Surrogate-model predictions

Formula; Functional; Remark; Result
film of tetragonal Ta2Si(101) on hexagonal AlB2(0001); ML-predicted r2SCAN+rVV10; -; work of interfacial separation 4.01 J/m2
film of cubic HoTl(100) on cubic SrS(100); ML-predicted r2SCAN+rVV10; this method failed a lab check: work of separation; work of interfacial separation 1.07 J/m2
film of hexagonal Nb2GaC(0001) on orthorhombic FeAl6(001); ML-predicted r2SCAN+rVV10; -; work of interfacial separation 4.05 J/m2
Pm-3m Po(100) on Pn-3m Ag2O(110); ML-predicted r2SCAN+rVV10; this method failed a lab check: work of separation; work of interfacial separation 1.1 J/m2
V(110) on VSi2(0001) (C40 structure); ML-predicted r2SCAN+rVV10; this method has passed no lab check, and failed one on pairs that react; work of separation (WoS) 5.09 J/m2
Fm-3m PtIn2(110) on R-3m CdCN2(01-12); ML-predicted r2SCAN+rVV10; this method failed a lab check: work of separation; work of interfacial separation 0.68 J/m2
film of tetragonal SrGa4(103) on α-W(110); ML-predicted r2SCAN+rVV10; -; work of interfacial separation 3.07 J/m2
film of rutile IrO2(110) on monoclinic NbSe3(001); ML-predicted r2SCAN+rVV10; -; work of interfacial separation 1.11 J/m2
film of tetragonal ZnCN2(100) on cubic GeTe(100); ML-predicted r2SCAN+rVV10; -; work of interfacial separation 0.35 J/m2
Pd(111) coating on Sn-terminated Zr2SnC(0001); ML-predicted r2SCAN+rVV10; this method has passed no lab check, and failed one on pairs that react; work of separation (WoS) 3.81 J/m2
film of hexagonal BaAgP(10-10) on cubic SnF3(100); ML-predicted r2SCAN+rVV10; -; work of interfacial separation 0.85 J/m2
film of trigonal ZrTe2(0001) on L12 NbRh3(111); ML-predicted r2SCAN+rVV10; -; work of interfacial separation 1.63 J/m2